{"formula": "In₂NiSr₆", "sg": "#189", "xc": "ML-r2SCAN meta-GGA", "predicted band gap [eV]": 0.0}